Machine-learning estimates, not calculations

When a nearest-neighbor pair of interstitial nitrogen and the gallium vacancy in wurtzite GaN in P63mc is calculated with surrogate HSE06, the binding energy (positive if they attract) (v_Ga(+1) + N_i(+1) → v_Ga–N_i(+2)) is 3.9 eV.

We ran ML-predicted HSE06 on P on Si's site next to Se on Si's site in 4H-SiC and found that its charge-conserving binding energy for P_Si(+1) + Se_Si(0) + 2 e⁻ → P_Si–Se_Si(-1) is 0.5 eV.